Estimated by a model fitted to DFT

Within ML-predicted r²SCAN+rVV10, P-3m1 Co2AlSi2(0001) on Pnma PdSi(111) is found to have a work of separation of 2.32 J/m².